Predictions of a model fitted to DFT for possibly hypothetical materials

* Sc3Ru4 (I4/mmm), (001) surface: ML-PBEsol E_vac − EF 2.9 eV